# Neural-network predictions (not first-principles results)

RhZrO(AsO4) [C2/c], (110) surface, from the bulk band edges by ML-r²SCAN => VBM depth below vacuum 5.57 eV